ML estimates

[ML-r²SCAN] Rh8Zn3AlCa8 (P4/mmm, #123), neutral missing Rh atom (v_{Rh}), Rh-rich chemical potentials: formation enthalpy = 0.5 eV
[ML-r²SCAN] EuZnAsF (P4/nmm), neutral F vacancy, F-rich: formation enthalpy = 6.1 eV
[ML-r²SCAN] SrPtO3 (C2/c), neutral Sr vacancy, Sr-rich: formation enthalpy = 8.4 eV
[ML-r²SCAN] olivine Mg2GeO4, neutral missing Mg atom (v_{Mg}), Mg-rich chemical potentials: formation enthalpy = 9.7 eV
[ML-r²SCAN] Sr2ZnPuO6 (I4/m), neutral O vacancy, O-rich: formation enthalpy = 3.2 eV
[ML-r²SCAN] TaMoC (C2/m), neutral C vacancy, C-rich: formation enthalpy = 1.8 eV
[ML-r²SCAN] NbIrPtAu (C2), neutral Ir vacancy, Ir-rich: formation enthalpy = 1.8 eV
[ML-r²SCAN] Sn2PdPr (Cmcm, #63), neutral missing Pd atom (v_{Pd}), Pd-rich chemical potentials: formation enthalpy = 1.7 eV
[ML-r²SCAN] Hf3SiO8 (I-42m, #121), neutral missing O atom (v_{O}), O-rich chemical potentials: formation enthalpy = 6.3 eV
[ML-r²SCAN] In2PdIrSr (P4/nmm, #129), neutral missing In atom (v_{In}), In-rich chemical potentials: formation enthalpy = 1.9 eV
[ML-r²SCAN] Mg2VSbO6 (R3), neutral O vacancy, O-rich: formation enthalpy = 4.2 eV
[ML-r2SCAN+U] Na2NiGeO4 (Pc), neutral O vacancy, O-rich: formation enthalpy = 3.9 eV
[ML-r²SCAN] In2AcN3 (P-3m1, #164), neutral missing N atom (v_{N}), N-rich chemical potentials: formation enthalpy = 0.5 eV
[ML-r²SCAN] Tl3SbS3 (R3m, #160), neutral missing S atom (v_{S}), S-rich chemical potentials: formation enthalpy = 1.8 eV
[ML-r2SCAN+rVV10] TmScCeSrO6 (R3, #146), neutral missing O atom (v_{O}), O-rich chemical potentials: formation enthalpy = 5.6 eV
[ML-r²SCAN] ZrRbCaF (P4/nmm, #129), neutral missing Zr atom (v_{Zr}), Zr-rich chemical potentials: formation enthalpy = 1.6 eV
[ML-r²SCAN] CaHfN2 (I-42d), neutral N vacancy, N-rich: formation enthalpy = 4.4 eV
[ML-r²SCAN] GaAg2Zr2 (I4/mmm, #139), neutral missing Zr atom (v_{Zr}), Zr-rich chemical potentials: formation enthalpy = 2.1 eV
[ML-r²SCAN] Pb2Rh3Al3Sr4 (Cm, #8), neutral missing Al atom (v_{Al}), Al-rich chemical potentials: formation enthalpy = 2.1 eV
[ML-r²SCAN] SnCd4Li5Sb3 (P-42m, #111), neutral missing Cd atom (v_{Cd}), Cd-rich chemical potentials: formation enthalpy = 0.7 eV
[ML-r²SCAN] In2Ti (Fm-3m, #225), neutral missing In atom (v_{In}), In-rich chemical potentials: formation enthalpy = 1.1 eV
[ML-r²SCAN] CePt5Sb (R-3), neutral Ce vacancy, Ce-rich: formation enthalpy = 4.8 eV
[ML-r2SCAN+rVV10] Ga4SbAs3 (P-43m), neutral As vacancy, As-rich: formation enthalpy = 3.4 eV
[ML-r²SCAN] PtMgGe (Pnma, #62), neutral missing Pt atom (v_{Pt}), Pt-rich chemical potentials: formation enthalpy = 1.9 eV